Values estimated by a neural network for known or invented materials:

Q: What does ML-r2SCAN meta-GGA give for a neutral vacancy on the beryllium sublattice (V_{Be}) in ZnBeSi2N4 in Pna21 (Be-rich conditions)?
A: The formation enthalpy is 6.84 eV.

Q: What does ML-r2SCAN meta-GGA give for a neutral vacancy on the titanium sublattice (V_{Ti}) in TiPt2Hg in P4/mmm (Ti-rich conditions)?
A: The formation enthalpy is 2.55 eV.

Q: What does ML-r²SCAN+rVV10 give for a neutral Cl vacancy in CsLiSrCl4 in P21/m (Cl-rich)?
A: The formation enthalpy is 4.78 eV.

Task: estimate the ML-r²SCAN+rVV10 result for a neutral vacancy on the antimony sublattice (V_{Sb}) in BiSbS3 in Pnma (Sb-rich conditions).
Answer: formation enthalpy 2.68 eV

Q: What does ML-r²SCAN+rVV10 give for a neutral vacancy on the mercury sublattice (V_{Hg}) in Li2HgSiSe4 in I-42m (Hg-rich conditions)?
A: The formation enthalpy is 2.47 eV.

Task: estimate the ML-r2SCAN meta-GGA result for a neutral vacancy on the oxygen sublattice (V_{O}) in TlGaO3 in R-3c (O-rich conditions).
Answer: formation enthalpy 2.12 eV

Task: estimate the ML-HSE06 hybrid DFT result for a neutral vacancy on the oxygen sublattice (V_{O}) in AgTlO2 in R-3m (O-rich conditions).
Answer: formation enthalpy 1.49 eV

Q: What does ML-r2SCAN meta-GGA give for a neutral vacancy on the yttrium sublattice (V_{Y}) in YPtAl5 in P4/mmm (Y-rich conditions)?
A: The formation enthalpy is 2.71 eV.

Q: What does ML-r2SCAN meta-GGA give for a neutral monovacancy (V_{Fe}) in iron in Fm-3m (Fe-rich conditions)?
A: The formation enthalpy is 1.82 eV.

Q: What does ML-r2SCAN meta-GGA give for a neutral vacancy on the aluminum sublattice (V_{Al}) in Zr5Al4 in P63/mcm (Al-rich conditions)?
A: The formation enthalpy is 2.40 eV.

Q: What does ML-r2SCAN meta-GGA give for a neutral vacancy on the iridium sublattice (V_{Ir}) in Mo2Ir9Zn in P4/mmm (Ir-rich conditions)?
A: The formation enthalpy is 2.05 eV.

Task: estimate the ML-r2SCAN meta-GGA result for a neutral Se vacancy in CuYAsSe in R3m (Se-rich).
Answer: formation enthalpy 2.24 eV

Task: estimate the ML-r2SCAN meta-GGA result for a neutral vacancy on the indium sublattice (V_{In}) in MgZn4InAlO8 in P2/m (In-rich conditions).
Answer: formation enthalpy 8.19 eV

Task: estimate the ML-r2SCAN meta-GGA result for a neutral monovacancy (V_{Mo}) in bcc molybdenum (Mo-rich conditions).
Answer: formation enthalpy 3.19 eV

Task: estimate the ML-r2SCAN meta-GGA result for a neutral vacancy on the carbon sublattice (V_{C}) in BiZrNb2C4 in R3m (C-rich conditions).
Answer: formation enthalpy -0.45 eV

Q: What does ML-r2SCAN meta-GGA give for a neutral vacancy on the europium sublattice (V_{Eu}) in EuCr2AgMo14 in Pmm2 (Eu-rich conditions)?
A: The formation enthalpy is 2.90 eV.

Task: estimate the ML-r²SCAN+rVV10 result for a neutral vacancy on the tellurium sublattice (V_{Te}) in CsGd2Ga3Te5 in Cmcm (Te-rich conditions).
Answer: formation enthalpy 2.98 eV

Task: estimate the ML-r2SCAN meta-GGA result for a neutral vacancy on the silicon sublattice (V_{Si}) in ErPd2Si in Pnma (Si-rich conditions).
Answer: formation enthalpy 2.37 eV

Q: What does ML-r2SCAN meta-GGA give for a neutral vacancy on the bismuth sublattice (V_{Bi}) in Sc2Ni2Bi in P4/mbm (Bi-rich conditions)?
A: The formation enthalpy is 2.27 eV.

Task: estimate the ML-r2SCAN meta-GGA result for a neutral Se vacancy in Nb2SeS3 in R-3m (Se-rich).
Answer: formation enthalpy 2.44 eV

Q: What does ML-r²SCAN+rVV10 give for a neutral vacancy on the sulfur sublattice (V_{S}) in SnSc2ZrS6 in C2/m (S-rich conditions)?
A: The formation enthalpy is 3.71 eV.

Task: estimate the ML-r2SCAN meta-GGA result for a neutral vacancy on the gold sublattice (V_{Au}) in Ba5Au2 in C2/c (Au-rich conditions).
Answer: formation enthalpy 1.73 eV

Task: estimate the ML-r2SCAN meta-GGA result for a neutral vacancy on the lanthanum sublattice (V_{La}) in La5MnSi9 in P3 (La-rich conditions).
Answer: formation enthalpy 3.74 eV

Q: What does ML-r²SCAN+rVV10 give for a neutral vacancy on the tellurium sublattice (V_{Te}) in Sr3La9Te4Br8 in Cm (Te-rich conditions)?
A: The formation enthalpy is 4.43 eV.

Task: estimate the ML-r2SCAN meta-GGA result for a neutral vacancy on the hydrogen sublattice (V_{H}) in Cs2SnH4F10 in P21/c (H-rich conditions).
Answer: formation enthalpy 4.72 eV

Q: What does ML-r2SCAN meta-GGA give for a neutral vacancy on the lithium sublattice (V_{Li}) in LiSr6In5 in C2/m (Li-rich conditions)?
A: The formation enthalpy is 0.60 eV.

Q: What does ML-r2SCAN meta-GGA give for a neutral Sc vacancy in Sc12Fe6Ga in Im-3 (Sc-rich)?
A: The formation enthalpy is 1.72 eV.

Task: estimate the ML-r2SCAN meta-GGA result for a neutral vacancy on the oxygen sublattice (V_{O}) in strontium pyrotantalate in Fd-3m (O-rich conditions).
Answer: formation enthalpy 6.13 eV

Q: What does ML-r²SCAN+U give for a neutral vacancy on the oxygen sublattice (V_{O}) in BaFeO3 in Pm-3m (O-rich conditions)?
A: The formation enthalpy is 0.39 eV.

Q: What does ML-r2SCAN meta-GGA give for a neutral vacancy on the carbon sublattice (V_{C}) in zinc cyanamide in I-42d (C-rich conditions)?
A: The formation enthalpy is 3.12 eV.

Task: estimate the ML-r2SCAN meta-GGA result for a neutral vacancy on the nitrogen sublattice (V_{N}) in Mg6B2N in P-3m1 (N-rich conditions).
Answer: formation enthalpy 3.41 eV

Q: What does ML-r²SCAN+rVV10 give for a neutral vacancy on the copper sublattice (V_{Cu}) in Cu5Ga17Se28 in P1 (Cu-rich conditions)?
A: The formation enthalpy is 0.31 eV.